formula & symmetry & theory & remark & result \\
\hline
glassy Si₂₇Sb₁₃Te₆₀ & - & ML-r²SCAN+rVV10 & a learned potential made the glass & average bond distance 2.614 Å \\
Pb₃PtSr₄S₁₂ & R3 & ML-r²SCAN shifted to the HSE06 gap & - & ordinary refractive index at 589 nm 3.47 \\
Ca3Au3Ni & C2/m & ML-DFT-r2SCAN & - & Im ε_inter at ħω = 2 eV 13.4 \\
I4/mmm Ba2ZrO4(001) on R-3m CuCrO2(1-102) & - & ML-r²SCAN+rVV10 & - & shortest interfacial contact distance 1.95 Å \\
CaBi6O4(PO4)4 & P-1 & ML-r²SCAN shifted to the HSE06 gap & - & refractive-index anisotropy at 589 nm 0.053 \\
Sc₄Ba₂SeS₇ & P3 & ML-DFT-PBEsol & - & estimated smallest direct gap 1.24 eV \\
Sr₃Cu₂Sc₂O₅Mo₂ & I4/mmm & ML-DFT-HSE06 & - & α_e 30.8 Å³ per formula unit \\
AuHoAs₂ & Cmcm & ML-DFT-r2SCAN & - & elastic stiffness constant C66 32.5 GPa \\